Predictions of a model fitted to DFT (not calculations).

According to ML-r2SCAN meta-GGA, LaRh4In3 [R-3m] has a density of states at the Fermi level of 0.40 per eV per atom. According to ML-r2SCAN meta-GGA, Cu4In2Sc3Zn2 [P-3m1, trigonal] has a density of states at the Fermi level of 0.48 per eV per atom.